Output of a DFT surrogate for real and hypothetical materials.

ML-r²SCAN+rVV10 run on Co2YAs3 (space group Pbcm) finished: spin polarization ratio at the Fermi energy (absolute value) = 4 %
ML-r2SCAN run on WReCo3TlZr3 (space group I-4m2) finished: spin polarization ratio at the Fermi energy (absolute value) = 1 %
ML-r2SCAN run on AlIr4Mn5 (space group P2_1/m) finished: spin polarization ratio at the Fermi energy (absolute value) = 0 %
ML-r2SCAN run on Hf3Cu (space group Pm-3m) finished: spin polarization ratio at the Fermi energy (absolute value) = 2 %